ML estimates for real and hypothetical materials

* C10H7BrN4O7 (space group No. 10): ML-r²SCAN+rVV10 electron density of states mass 7.9 m_e
* ZrBi2CdO6 (space group No. 146): ML-DFT-r2SCAN electron density of states mass 2.25 m_e
* Rb3Rh2H9 (space group P63/mmc): ML-DFT-r2SCAN electron density of states mass 3.4 m_e
* CoLiSbSe3 (space group No. 19): ML-r²SCAN+rVV10 electron density of states mass 2.7 m_e
* Ca4Se2Te (space group I-42d): ML-r²SCAN+rVV10 electron density of states mass 2.45 m_e
* Li4NbN3 (space group Ibca): ML-DFT-r2SCAN electron density of states mass 1.71 m_e
* TiCs2As2O6 (space group No. 164): ML-DFT-r2SCAN electron density of states mass 4.8 m_e
* PdCo2F8 (space group No. 12): ML-DFT-r2SCAN electron density of states mass 10.9 m_e
* AlCl3 (aluminium trichloride) (space group No. 167): ML-r²SCAN+rVV10 electron density of states mass 0.88 m_e
* BiAgCs2F6 (space group No. 3): ML-DFT-r2SCAN electron density of states mass 2.02 m_e
* NpMgLu4Sr2O14 (space group No. 143): ML-DFT-r2SCAN electron density of states mass 20.5 m_e
* ordered Mg0.5Zn0.5Se (space group No. 156): ML-DFT-r2SCAN electron density of states mass 0.159 m_e